These calculated values have been blurred a little, so none is exact

* HfO2 (Pca21), N on O's site next to Ta on Hf's site: approximate HSE06 binding energy (positive if they attract) (N_O(+1) + Ta_Hf(+1) → N_O–Ta_Hf(+2)) 0.35 eV
* Al2O3 (R-3c), N migration by the interstitial mechanism, corundum, charge +3: approximate r2SCAN (remark: r2SCAN's barrier changed by +0.36 eV from the smaller supercell to the larger, so it may not be converged in the cell's size) migration barrier (in all three dimensions) 3.52 eV
* AlN, Ti dopant on an Al site neighboring a Be dopant on an Al site (Ti_Al–Be_Al): approximate HSE06 binding energy (positive if they attract) (between neutral defects) 3.72 eV
* wurtzite GaN (P63mc), Li on Ga's site: approximate HSE06 transition level above valence band (+1/0) 0.15 eV